Estimated by a model fitted to DFT

surrogate r2SCAN+rVV10 gives ZrB2 (10-11) grown on LaGaO3 (100) (remark: this method failed a lab check: work of separation) a work of separation of 2.09 J/m².
surrogate r2SCAN+rVV10 gives Ru (0001) grown on SrO (100) (remark: this method failed a lab check: work of separation) a work of separation of 0.9 J/m².
surrogate r2SCAN+rVV10 predicts that a film of Ni (111) on Al-terminated Ti2AlC (0001) (remark: this method has passed no lab check, and failed one on pairs that react) has a work of separation of 4.46 J/m².
surrogate r2SCAN+rVV10 predicts that Nb3Sn (110) grown on FeRh (110) has a work of separation of 4.41 J/m².
surrogate r2SCAN+rVV10 gives Ta2Si (211) grown on WN (10-10) a work of separation of 3.1 J/m².
surrogate r2SCAN+rVV10 gives Ca4Sb2O (001) grown on MgSe2 (100) a work of separation of 0.71 J/m².
surrogate r2SCAN+rVV10 predicts that B6O (10-11) grown on CaGeN2 (101) has a work of separation of 2.62 J/m².
surrogate r2SCAN+rVV10 predicts that Ni3N (11-21) grown on hexagonal C (0001) has a work of separation of 0.38 J/m².